Surrogate-model predictions

SrV2O6(001) with a CdF2(111) overlayer by ML-estimated r2SCAN+rVV10 → work of separation per unit area 0.65 J/m²
Ag2ZnSiO4(010) with a Gd3GaO6(110) overlayer by ML-estimated r2SCAN+rVV10 → work of separation per unit area 1.83 J/m²